- Cr4S5 (I4/m): ML-r2SCAN+rVV10 resistivity times mean free path 33.8 ×10⁻¹⁶ Ω m²
- TiMnPd4 (C2/m, no. 12): ML-r²SCAN resistivity times mean free path 16.6 ×10⁻¹⁶ Ω m²
- AcNi2Sc (Pmma, no. 51): ML-r²SCAN resistivity times mean free path 16.9 ×10⁻¹⁶ Ω m²
- Er3Co2Sn4 (C2/m): ML-r²SCAN resistivity times mean free path 36.3 ×10⁻¹⁶ Ω m²
- Mg2AlGa (P63/mmc): ML-r²SCAN resistivity times mean free path 12.1 ×10⁻¹⁶ Ω m²
- Y2AgIn (P6_3/mmc, no. 194): ML-r²SCAN resistivity times mean free path 29.9 ×10⁻¹⁶ Ω m²
- Mo2NiPt2 (Immm, no. 71): ML-r²SCAN resistivity times mean free path 9.1 ×10⁻¹⁶ Ω m²
- SnMgIrGe2 (I-4m2, no. 119): ML-r²SCAN resistivity times mean free path 19.5 ×10⁻¹⁶ Ω m²
- ZnMn2O6 (Pm, no. 6): ML-r2SCAN+U resistivity times mean free path 92 ×10⁻¹⁶ Ω m²
- Ca4Zn3Co (I-43m): ML-r²SCAN resistivity times mean free path 21.3 ×10⁻¹⁶ Ω m²
- Zr5Pt2Bi (I4/mmm, no. 139): ML-r²SCAN resistivity times mean free path 18.2 ×10⁻¹⁶ Ω m²
- Th2Al2CoSiF10 (Pm, no. 6): ML-r²SCAN resistivity times mean free path 171 ×10⁻¹⁶ Ω m²